# Output of a DFT surrogate for known or invented materials (not calculations)

formula; space group; case; functional; remark; result
ScMgRh4Ga2; P4/mmm; -; ML-DFT (r2SCAN); -; ħω_p 4.03 eV
CdO; Imm2, no. 44; migration of the O vacancy, ion charge: -2, path: the easiest; ML-r²SCAN on a learned potential's paths; -; migration energy 1.04 eV
Cs4NaPu3O12; Pnma; at 300 K; ML-r²SCAN+U; -; isotopically pure lattice thermal conductivity 1.46 W/m-K
AlS2; C2/m, no. 12; (20-1) face; ML-rev-vdW-DF2; -; surface energy γ 0.16 J/m2
CoMg19O20; P4/mmm, no. 123; -; ML-r²SCAN+U; -; shear modulus μ 131 GPa
UNa4O5; I4/m, no. 87; -; ML-DFT (r2SCAN); -; shear modulus μ 41.5 GPa
Au3Al3ScSr2N2; P21/c, no. 14; -; ML-DFT (r2SCAN); -; shear modulus μ 40.8 GPa
two-layer NaInBr4O12; -; -; ML-r²SCAN+rVV10; this method failed a lab check; work of separation W_sep 0.531 J/m2
Ti0.5La0.33Ge0.09Zr0.08O1.835 glass; -; -; ML-DFT (r2SCAN); a learned potential made the glass; low-frequency dielectric constant 23.6
Mo4AlSe8; F-43m, no. 216; neutral Se monovacancy, Se-rich; ML-DFT (r2SCAN); -; E_form 3.31 eV
Zn0.6875Mg0.3125Se/Hg0.5Zn0.5S0.3125Se0.6875 on GaP0.875Sb0.125(001); -; -; ML-HSE06 with spin–orbit coupling; this method failed a lab check; CBO (Hg0.5Zn0.5S0.3125Se0.6875 relative to Zn0.6875Mg0.3125Se) -1.16 eV
GaMgLa2; Fm-3m, no. 225; -; ML-DFT (r2SCAN); -; formation energy from the elements -0.37 eV per atom
SnRu2La6; C2/m, no. 12; (110) face; ML-DFT (r2SCAN); -; work function φ 2.65 eV
AgScMg2Te2S5; P21, no. 4; -; ML-DFT (r2SCAN); -; electronic part of the relative permittivity (εel) 8.3
Ge14S32Se54 glass; -; -; ML-r²SCAN+rVV10; a learned potential made the glass; material density 3.51 g/cm3
Zn5Sb2Te4; Pnma, no. 62; (010) face; ML-r²SCAN+rVV10; -; surface energy γ 0.44 J/m2
glassy B24Be38Co38; -; -; ML-DFT (r2SCAN); a learned potential made the glass; material density 6.11 g/cm3
Al3ZnB4Pt2; P63/mcm, no. 193; -; ML-DFT (r2SCAN); -; formation energy from the elements -0.31 eV per atom
Hg dissolved in Pt at 550 K; -; -; ML-DFT (r2SCAN); -; free energy of solute segregation to grain boundaries -0.35 eV
Ba3Si; P4/mmm, no. 123; -; ML-DFT (r2SCAN); -; formation energy from the elements -0.23 eV per atom
Rh2Pd10NbZr3; Imm2, no. 44; -; ML-DFT (r2SCAN); -; formation energy from the elements -0.68 eV per atom
Rb21OTe16; Pm, no. 6; -; ML-DFT (r2SCAN); -; bulk modulus B0 13.3 GPa
SnTeS4; C2/m, no. 12; -; ML-r²SCAN+rVV10; -; effective mass of holes 0.62 m_0
NiMn2S5; P63/mmc, no. 194; -; ML-r²SCAN+rVV10; -; predicted bandgap 0.00 eV